Estimated by a model fitted to DFT

GdTaO4 (001) with a Sr2Si (001) overlayer | surrogate r2SCAN+rVV10 | work of separation 0.93 J/m²
Li2CeP2 (0001) with a ThNi2 (10-11) overlayer | surrogate r2SCAN+rVV10 (remark: this method failed a lab check: work of separation) | work of separation 1.47 J/m²
P63/mmc Sm(0001) on R-3m CdCN2(11-20) | surrogate r2SCAN+rVV10 (remark: this method failed a lab check: work of separation) | work of separation 2.16 J/m²
Ti2C (110) with a Ti3Se4 (10-10) overlayer | surrogate r2SCAN+rVV10 | work of separation 2.41 J/m²
I4/mcm Ta5Si3(110) on P3121 AlAsO4(10-12) | surrogate r2SCAN+rVV10 (remark: this method failed a lab check: work of separation) | work of separation 3.95 J/m²
RbGeI3 (100) with a HfN (100) overlayer | surrogate r2SCAN+rVV10 (remark: this method failed a lab check: work of separation) | work of separation 1.03 J/m²
Hf (0001)/Ta2Si (101) (CuAl2 structure) | surrogate r2SCAN+rVV10 (remark: this method has passed no lab check, and failed one on pairs that react) | work of separation 4.18 J/m²
Y (0001)/MgTiO3 (10−14) (ilmenite structure) | surrogate r2SCAN+rVV10 (remark: this method failed a lab check: a work of adhesion's change between two substrates) | work of separation 1.93 J/m²
ThCu2P2 (10-11) with a CuSe2 (001) overlayer | surrogate r2SCAN+rVV10 (remark: this method failed a lab check: work of separation) | work of separation 1.14 J/m²
Na2S5 (110) with a tetragonal BaTiO3 (100) overlayer | surrogate r2SCAN+rVV10 | work of separation 0.65 J/m²
Nb2B3 (010) with a ZrN (100) overlayer | surrogate r2SCAN+rVV10 | work of separation 5.26 J/m²
P4/mbm YB4(001) on Fm-3m NdTe(100) | surrogate r2SCAN+rVV10 | work of separation 2.09 J/m²
Pm-3m PrB6(111) on Fd-3m Si(111) | surrogate r2SCAN+rVV10 (remark: this method failed a lab check: work of separation) | work of separation 1.95 J/m²
SrS2 (112) with a Ti2C (100) overlayer | surrogate r2SCAN+rVV10 (remark: this method failed a lab check: work of separation) | work of separation 2.74 J/m²
Fe3Al2Si4 (010) with a TiAl3 (112) overlayer | surrogate r2SCAN+rVV10 | work of separation 2.69 J/m²
Ru (10-10) with an YbSi2 (11-21) overlayer | surrogate r2SCAN+rVV10 | work of separation 4.28 J/m²
Ru (10-10) with a RuB2 (110) overlayer | surrogate r2SCAN+rVV10 | work of separation 4.49 J/m²
Fm-3m Li2S(110) on P21/c Ca3WO6(10-1) | surrogate r2SCAN+rVV10 | work of separation 1.18 J/m²
IrGe (001) with a Ni3Si (100) overlayer | surrogate r2SCAN+rVV10 | work of separation 3.86 J/m²
AgMg (110)/LaPO4 (001) (monazite structure) | surrogate r2SCAN+rVV10 (remark: this method failed a lab check: a work of adhesion's change between two substrates) | work of separation 0.76 J/m²
P-31c Ti3O(10-11) on Pm-3m NbO(100) | surrogate r2SCAN+rVV10 | work of separation 3.63 J/m²
SnO2 (110) with a VN (100) overlayer | surrogate r2SCAN+rVV10 (remark: this method failed a lab check: work of separation) | work of separation 1.49 J/m²
tetragonal ZrO2 (001) with an Ir2Si (010) overlayer | surrogate r2SCAN+rVV10 (remark: this method failed a lab check: work of separation) | work of separation 1.39 J/m²
InNbO4 (010) with a TaB (010) overlayer | surrogate r2SCAN+rVV10 (remark: this method failed a lab check: work of separation) | work of separation 3.29 J/m²